# Predictions of a model fitted to DFT

Fr2BaNaY2F11 (space group P3m1) by ML-r2SCAN -> hole effective mass mp* 15.1 m_e
hexagonal NaLiGeO₃ (space group P6̄) by ML-r2SCAN -> predicted band gap 3.88 eV
monoclinic MgFeF₄ (space group P2₁/c), for T = 300 K by ML-r²SCAN+U -> isotopically pure κph 7.7 W/mK
orthorhombic CaCu₃Fe₄O₁₂ (space group Ama2) by ML-r²SCAN+U -> E_f -1.41 eV atom⁻¹
CoZn13 on AlN(000-1) by ML-r2SCAN -> interface energy E_int 1.71 J/m²
monolayer ZrS3 on NiTe2 by ML-r²SCAN+rVV10 with HSE06 band edges (remark: this method failed a lab check) -> Ec − EF at the interface 0.19 eV
tetragonal Tl₂HgInO₄ (space group P4/mmm), (101)-oriented surface by ML-r2SCAN -> surface energy σ 0.34 J/m²
triclinic In₁₆Se₂₁S₃ (space group P1̄), Sn incorporated on the In sublattice (Sn_In) by an ML model of the study of a defect (r²SCAN+rVV10, against HSE06's band edges, with one trapped carrier's self-interaction removed) (remark: further charges may be stable) -> defect formation energy for a midgap Fermi level, minimized over the allowed atomic chemical potentials -0.25 eV